# Surrogate-model predictions for known or invented materials (not first-principles results)

O6RaV2 (P42/mnm), point defect Cr_Ra | ML-r2SCAN with HSE06 band edges (remark: further charges may be stable) | ε(+/0) − Ev: 2.12 eV
magnesium phosphide (Mg3P2) (P-3m1), point defect Li_i | ML-HSE06 (remark: further charges may be stable) | ε(+/0) − Ev: 1.89 eV
Br3Ca6NP2 (C2/m), point defect Vac_P | ML-HSE06 (remark: further charges may be stable) | ε(+/0) − Ev: 2.47 eV
B6Ba6O18SrTi (R-3), point defect Vac_B | ML-r2SCAN with HSE06 band edges (remark: further charges may be stable) | ε(+/0) − Ev: 1.41 eV
barium yttrium oxide (BaY2O4) (Pnma), point defect Vac_O | ML-r2SCAN with HSE06 band edges (remark: further charges may be stable) | ε(+/0) − Ev: 4.27 eV
Ba2GeO4 (P21/c), La on Ba's site | ML-DD-RSH-CAM (remark: further charges may be stable) | ε(+/0) − Ev: 6.41 eV
AgCd2InS4 (Pmn21), point defect In_Ag | ML-r2SCAN with HSE06 band edges (remark: further charges may be stable) | ε(+/0) − Ev: 1.74 eV
SrTe3 (P-421m), point defect O_Te | ML-HSE06 (remark: further charges may be stable) | ε(+/0) − Ev: 0.28 eV
Dy2B4O9 (P-1), Dy vacancy | ML-HSE06 (remark: further charges may be stable; 4f levels left out) | ε(+/0) − Ev: 0.98 eV
V2O3(SeO3)2 (P21/c), Mo on V's site | ML-r2SCAN+rVV10 with HSE06 band edges (remark: further charges may be stable) | ε(+/0) − Ev: 2.39 eV
AgLaO2 (Pna21), point defect Vac_La | ML-HSE06 (remark: further charges may be stable) | ε(+/0) − Ev: 0.54 eV
cesium scandium molybdate (CsScMo2O8) (P-3m1), point defect Zr_Sc | ML-DD-RSH-CAM (remark: further charges may be stable) | ε(+/0) − Ev: 5.64 eV
ErF2LaO2 (P21/c), point defect Vac_F | ML-HSE06 (remark: further charges may be stable; 4f levels left out) | ε(+/0) − Ev: 4.49 eV
tetragonal copper(I) sulfide, point defect H_i | ML-HSE06 (remark: further charges may be stable) | ε(+/0) − Ev: 0.62 eV
cadmium metagermanate (CdGeO3) (R-3), point defect In_Cd | ML-r2SCAN with HSE06 band edges (remark: further charges may be stable) | ε(+/0) − Ev: 3.34 eV
Ga3N4Sc (Cm), point defect Vac_N | ML-HSE06 (remark: further charges may be stable) | ε(+/0) − Ev: 2.89 eV
gurimite (Ba3O8V2), point defect O_i | ML-HSE06 (remark: further charges may be stable) | ε(+/0) − Ev: 1.06 eV
CaSiP2 (C2/c), Si on P's site | ML-HSE06 (remark: further charges may be stable) | ε(+/0) − Ev: 0.48 eV
CuGeP3Si (Cc), point defect P_Ge | ML-r2SCAN with HSE06 band edges (remark: further charges may be stable) | ε(+/0) − Ev: 0.55 eV
lithium cyanamide (Li2CN2) (I4/mmm), point defect P_N | ML-r2SCAN with HSE06 band edges (remark: further charges may be stable) | ε(+/0) − Ev: 0.84 eV
As2GeSr (I-42d), point defect Sr_i | ML-r2SCAN+rVV10 with HSE06 band edges (remark: further charges may be stable) | ε(+/0) − Ev: 0.82 eV
lithium niobate (LiNbO3) (R3c), point defect H_i | ML-HSE06 (remark: further charges may be stable) | ε(+/0) − Ev: 4.39 eV
Ba2Ga2HgSe16Sn4 (Immm), point defect Cl_Se | ML-r2SCAN with HSE06 band edges (remark: further charges may be stable) | ε(+/0) − Ev: 1.19 eV
GaPt2SbZr2 (I-42d), point defect Zn_Sb | ML-r2SCAN with HSE06 band edges (remark: further charges may be stable) | ε(+/0) − Ev: 0.07 eV
Ca5S4Se (C2/m), point defect F_Se | ML-DD-RSH-CAM (remark: further charges may be stable) | ε(+/0) − Ev: 3.77 eV
C2CsCu (P42/mmc), point defect Vac_C | ML-HSE06 (remark: further charges may be stable) | ε(+/0) − Ev: 0.94 eV
MgO4Zn3 (Cm), point defect N_O | ML-HSE06 (remark: further charges may be stable) | ε(+/0) − Ev: 0.47 eV
Hf3O8Si (I-42m), point defect Cr_Hf | ML-r2SCAN with HSE06 band edges (remark: further charges may be stable) | ε(+/0) − Ev: 1.66 eV
potassium tetrahydridozincate (K2ZnH4) (Pnma), point defect Al_Zn | ML-HSE06 (remark: further charges may be stable) | ε(+/0) − Ev: 4.21 eV
RbAgTe4 (P212121), I on Te's site | ML-DD-RSH-CAM (remark: further charges may be stable) | ε(+/0) − Ev: 0.69 eV
Ga7InN8 (Cm), point defect Vac_N | ML-r2SCAN with HSE06 band edges (remark: further charges may be stable) | ε(+/0) − Ev: 2.64 eV